Estimated by a model fitted to DFT

{"compound": "film of PtGeSe(100) on Mg₃NF₃(100)", "method": "ML-predicted r²SCAN+rVV10", "ideal work of separation (W_sep) [J m⁻²]": 1.06}
{"compound": "film of Tb(101̄0) on hexagonal CuAlO₂(101̄0)", "method": "ML-predicted r²SCAN+rVV10", "remark": "this method failed a lab check: work of separation", "ideal work of separation (W_sep) [J m⁻²]": 2.07}